Estimates, from a fitted model

For each compound: ML-estimated refractive index n; ML-estimated band-gap energy [electron-volts]; ML-estimated hardness [GPa]; ML-estimated Debye temperature [K]; ML-estimated room-temperature thermal conductivity [W m⁻¹ K⁻¹]
La2Te2S2O5 (I4/mmm) 2.23 2.9 3.27 273 1.78
NdAgNCl3O3 (P2_1/c, #14) 1.80 3.4 0.84 199 0.68
Cs3La4C2Br3O19 1.74 4.7 2.56 250 0.97
CaMgGe2O6 1.78 5.4 7.2 519 5.4
Nb0.36Ta0.64BO4 2.22 4.5 21.1 708 13.4
PbCl2H4O2 1.82 4.7 0.77 213 0.89
CuAl0.97In0.03S2 2.43 3.4 4.02 377 3.29
Pb3CdO4 2.55 2.4 2.47 186 1.80
NaLaSi2O6 1.68 6.9 7.0 470 2.22
Ga4Y2O9 1.92 4.9 14.6 579 8.3
CaO4Y2 1.93 5.7 7.1 493 2.91
Sr2NiP2(H2O5)2 1.65 4.9 4.27 455 2.06
Cs0.86CoVF6 1.52 3.0 3.79 284 1.61
Bi2AgGaS5 3.25 1.4 1.75 205 0.60
V2Cd2PbO8 2.16 2.8 3.93 303 1.54
Zn3Cs4Te9Se14 3.11 1.5 1.12 149 0.452
N2H8Ca2S3O12 1.57 7.0 1.51 390 1.02
BrLiO3 1.71 5.7 2.56 322 1.43
Pb0.4692Si0.0828Cd0.273Ba0.175F2 1.66 5.5 1.61 233 0.66
Li2S2TeO6 1.78 4.1 2.45 284 1.60
K2.7Na0.3Nb3B2O12 2.00 3.8 7.2 468 1.99
MgEr2Ge4Te12 3.56 0.63 1.85 176 0.67
K3FeC6Sb6 2.86 1.4 3.19 204 2.34
Pb0.5595Ba0.0295Cd0.292Sr0.119F2 1.70 5.4 1.54 239 0.68